Estimates from a network trained on simulations (not simulated directly)

Calculations on Ge$_{12}$O$_{3}$N$_{14}$ (space group Fmm2) with ML-r2SCAN+rVV10 and HSE06 yield a static dielectric constant of 8.

With ML-r2SCAN with HSE06's shift, we obtain for a-Te$_{0.49}$Ge$_{0.39}$As$_{0.09}$S$_{0.03}$ (remark: a learned potential made the glass; this method failed a lab check) an estimated Tauc gap of 0.5 eV.

With ML-r²SCAN, we obtain for BaScAs (space group P4/nmm) a mean linear thermal expansion at 300 K of 15 ppm/K.

With ML-RPBE, we obtain for the (301) facet of Y$_{8}$Te (space group I4/mmm) an adsorption energy of OOH by RPBE of 1.3 eV.

Calculations on O/In site exchange in Co$_{2}$In$_{2}$O$_{7}$ (space group I4$_{1}$/amd) (charge: 0) with ML-r2SCAN+U yield an energy to exchange two nearby atoms of 5.9 eV.

Calculations on Gd$_{2}$Cr$_{2}$C$_{3}$ (space group C2/m) with ML-r2SCAN, quasi-harmonic to first order yield a mean linear thermal expansion at 300 K by r2SCAN of 7 10⁻⁶/K.

With ML-r2SCAN+rVV10, we obtain for Rb$_{2}$AgSb (space group Cmcm) an electron effective mass of 0.4 m_e.

Calculations on the (3-1-21) facet of SrPbGaTaO$_{6}$ (space group R3) with ML-r²SCAN yield an ionization potential of 5.8 eV.

With ML-r2SCAN+rVV10, we obtain for neutral V$_\text{Ge}$ in MgGe$_{3}$Br$_{8}$ (space group R-3m) (Ge-rich conditions) a formation energy of 2.0 eV.

Calculations on the Pb(110)/monolayer GaTe junction with ML-r2SCAN+rVV10 with HSE06 band edges (remark: this method failed a lab check) yield an electron barrier of 0.4 eV.

Calculations on Y$_{2}$FSi$_{2}$ (space group P4/mbm) with ML-r²SCAN yield a shear modulus of 55 GPa.

Calculations on amorphous Sb25Se50Te25 with ML-r2SCAN with HSE06's shift (remark: a learned potential made the glass; this method failed a lab check) yield an estimated Tauc gap of 0.9 eV.

With ML-r²SCAN, we obtain for RbSiTe$_{2}$ (space group Fmm2) a formation energy of -0.6 eV/atom.

With ML-r²SCAN, we obtain for the (010) facet of ZnAsO$_{2}$N (space group Cm) an ionization potential of 6.4 eV.

Calculations on C24H18BrCo2KO8 (space group P-1) with ML-r2SCAN+rVV10 yield an electron effective mass of 17 m_e.

With ML-r²SCAN, we obtain for the (0001) surface of Ba2Cl3F13 (space group R-3) a surface energy of 0.2 J/m2.

With ML-r²SCAN, we obtain for KPt$_{3}$P$_{2}$ (space group P6/mmm) a bulk modulus of 119 GPa.

With ML-r2SCAN+rVV10, we obtain for the (010) facet of ThMoTl$_{2}$ (space group Pnma) a surface energy of 1.1 J/m2.

With ML-r²SCAN, we obtain for the TaNi$_{2}$Ga/4H-SiC(000-1) interface an interface energy of 1.7 J/m².

Calculations on the (10-11) facet of corundum-type Co$_{2}$O$_{3}$ (from the bulk band edges) with ML-HSE yield an ionization potential of 7.7 eV.

Calculations on the dilute limit of P doping in Mn (space group Fm-3m) with ML-r²SCAN yield a heat of solution from its element of -0.7 eV.

With ML-DD-RSH-CAM, we obtain for Nb$_\text{Ti}$ in PbTiO$_{3}$ (space group P4mm) (remark: further charges may be stable) a transition level above valence band (+1/0) of 2.9 eV.

Calculations on the Hf(0001)/TiO2-terminated SrTiO$_{3}$(001) (cubic perovskite structure) interface with ML-r2SCAN+rVV10 with HSE06 band edges yield an electron barrier of 0.0 eV.

Calculations on KNbO3/K0.5Na0.5SbO3 on SrHf0.5Ti0.5O3(001) with an ML model of a dielectric-dependent hybrid+SOC (remark: this method failed a lab check) yield an electron barrier from the first layer into the second of -1.3 eV.

With ML-HSE06+SOC, we obtain for the interface of AlAsP (P fraction 0.3125) with MgS$_{0.8125}$Se$_{0.125}$Te$_{0.0625}$, (001) orientation, at the in-plane lattice constant of AlAs$_{0.9375}$P$_{0.0625}$ (remark: this method failed a lab check) a hole barrier from the first layer into the second of 1.2 eV.

Calculations on amorphous C46Si44Al10 at 2.881 g/cm³ with ML-r2SCAN+rVV10 (remark: a learned potential made the glass) yield a Young's modulus of 293 GPa.

With ML-r2SCAN+rVV10, we obtain for ordered K$_{1.5}$Na$_{0.5}$TlI$_{3}$ (space group C2/m) an electron effective mass of 0.6 m_e.

With ML-r²SCAN, we obtain for a-Si$_{0.79}$Y$_{0.21}$O$_{1.9}$ (remark: a learned potential made the glass) a formation energy of -3.1 eV/atom.

Calculations on GaAs/Al0.4375Ga0.5625As0.25Sb0.75 on AlP(001) with ML-HSE06+SOC (remark: this method failed a lab check) yield a hole barrier from the first layer into the second of -0.8 eV.

Calculations on Ta$_{2}$Ni$_{3}$Pd$_{2}$ (space group C2/m) with ML-r²SCAN yield a plasma frequency of 3.4 eV.

Calculations on the (0001) facet of Nb$_{3}$Zr$_{2}$Hg$_{4}$C$_{4}$ (space group R-3m) with ML-r²SCAN yield a work function of 4.4 eV.

Calculations on amorphous SiO2/HfO2 with an oxide layer of 50% Ce and 50% Ca with ML-r²SCAN (remark: a learned potential made the glass; this method failed a lab check; the HfO2 is largely crystalline) yield a threshold shift of -0.63 V.